Estimates for ideal, clean interfaces

- Im-3m W(100) on R-3m RbNdSe2(10-14): surrogate r2SCAN+rVV10 (remark: this method failed a lab check: work of separation) work of separation W_sep 1.7 J m⁻²
- Cr (100)/YNiBi (100) stack: surrogate r2SCAN+rVV10 (remark: this method failed a lab check: work of separation) work of separation W_sep 2 J m⁻²
- Ag (100)/TmMg (100) stack: surrogate r2SCAN+rVV10 work of separation W_sep 2.4 J m⁻²
- Fm-3m ScSb(100) on P4/mbm YB4(100): surrogate r2SCAN+rVV10 work of separation W_sep 1.5 J m⁻²
- KAgO (110)/BaSiO3 (001) stack: surrogate r2SCAN+rVV10 work of separation W_sep 0.6 J m⁻²
- Be (0001)/Sr2Nb5O9 (001) stack: surrogate r2SCAN+rVV10 work of separation W_sep 1.4 J m⁻²
- PtCoO2 (0001)/Pd (100) stack: surrogate r2SCAN+rVV10 work of separation W_sep 4.8 J m⁻²
- Al (111)/PtGeSe (100) stack: surrogate r2SCAN+rVV10 (remark: this method failed a lab check: work of separation) work of separation W_sep 1.5 J m⁻²
- Co2MnSi (111)/Sm2O2S (0001) stack: surrogate r2SCAN+rVV10 (remark: this method failed a lab check: work of separation) work of separation W_sep 2.5 J m⁻²
- Li (110)/MoSi2 (001) stack: surrogate r2SCAN+rVV10 (remark: this method has passed no lab check, and failed one on pairs that react) work of separation W_sep 2.3 J m⁻²
- Al (001)/W2C (101) stack: surrogate r2SCAN+rVV10 (remark: this method has passed no lab check, and failed one on pairs that react) work of separation W_sep 3.7 J m⁻²
- CoSi (100)/ScAuSn (100) stack: surrogate r2SCAN+rVV10 (remark: this method failed a lab check: work of separation) work of separation W_sep 2.7 J m⁻²
- Nb3Pt (110)/Ti (10-10) stack: surrogate r2SCAN+rVV10 work of separation W_sep 4.9 J m⁻²
- La (001)/ZrC (110) stack: surrogate r2SCAN+rVV10 (remark: this method has passed no lab check, and failed one on pairs that react) work of separation W_sep 3.4 J m⁻²
- TaNi2 (112)/WSi2 (001) stack: surrogate r2SCAN+rVV10 work of separation W_sep 5.1 J m⁻²
- I4/mcm Hf2Si(211) on I-43d Cu15Si4(110): surrogate r2SCAN+rVV10 work of separation W_sep 3.6 J m⁻²
- Mg (0001)/Sr3SiO5 (110) stack: surrogate r2SCAN+rVV10 (remark: this method failed a lab check: work of separation) work of separation W_sep 0.7 J m⁻²
- BaB2O4 (11-20)/RbLuSe2 (0001) stack: surrogate r2SCAN+rVV10 work of separation W_sep 0.8 J m⁻²
- Fe (110)/MoN (10−10) stack: surrogate r2SCAN+rVV10 (remark: this method has passed no lab check, and failed one on pairs that react) work of separation W_sep 3.5 J m⁻²
- GdSb (100)/MoSi2 (001) stack: surrogate r2SCAN+rVV10 work of separation W_sep 1.9 J m⁻²
- Pnma LaRhO3(110) on R-3c InF3(01-12): surrogate r2SCAN+rVV10 work of separation W_sep 1.3 J m⁻²
- Ag (111)/K2S (110) stack: surrogate r2SCAN+rVV10 (remark: this method failed a lab check: work of separation) work of separation W_sep 0.6 J m⁻²
- BaAg5 (0001)/Cu2ZnSiS4 (110) stack: surrogate r2SCAN+rVV10 (remark: this method failed a lab check: work of separation) work of separation W_sep 0.9 J m⁻²
- Cr2AlC (0001)/TiW (111) [bcc (111)] stack: surrogate r2SCAN+rVV10 work of separation W_sep 4.9 J m⁻²
- Ta5Si3 (110)/ScSe (100) stack: surrogate r2SCAN+rVV10 work of separation W_sep 2 J m⁻²
- LaN (100)/Bi2O2S (011) stack: surrogate r2SCAN+rVV10 work of separation W_sep 1.1 J m⁻²
- Ce (001)/VSi2 (11−21) stack: surrogate r2SCAN+rVV10 (remark: this method has passed no lab check, and failed one on pairs that react) work of separation W_sep 3 J m⁻²
- Nb (110)/Sc-terminated ScB2 (11−21) stack: surrogate r2SCAN+rVV10 (remark: this method has passed no lab check, and failed one on pairs that react) work of separation W_sep 2.7 J m⁻²
- Fe (110)/Rb2PtS2 (001) stack: surrogate r2SCAN+rVV10 (remark: this method failed a lab check: work of separation) work of separation W_sep 0.5 J m⁻²
- V2AlC (10-10)/BaAg5 (10-10) stack: surrogate r2SCAN+rVV10 work of separation W_sep 1.5 J m⁻²
- CoGa (110)/Hf5Ge3 (10-11) stack: surrogate r2SCAN+rVV10 work of separation W_sep 3.1 J m⁻²
- LaFeO3 (100)/InSb (110) stack: surrogate r2SCAN+rVV10 work of separation W_sep 0.7 J m⁻²